Sr3Zr3SiTe2Pt6 in I4/mmm by ML-DFT-r2SCAN -> reflectance at a wavelength of 633 nm 39 %
BaSbTi in Imma by ML-DFT-r2SCAN -> reflectance at a wavelength of 633 nm 36 %
Sr4YMg5 in P4/mmm by ML-DFT-r2SCAN -> reflectance at a wavelength of 633 nm 52 %
YBe2PtSi in I4mm by ML-DFT-r2SCAN -> reflectance at a wavelength of 633 nm 57 %
Y2Al4IrRh in R-3m by ML-DFT-r2SCAN -> reflectance at a wavelength of 633 nm 52 %
BaPd3Si2 in C2/m by ML-DFT-r2SCAN -> reflectance at a wavelength of 633 nm 59 %
Pd3Au2Al8 in Cmmm by ML-DFT-r2SCAN -> reflectance at a wavelength of 633 nm 62 %
LaAu2In2 in P4/nmm by ML-DFT-r2SCAN -> reflectance at a wavelength of 633 nm 57 %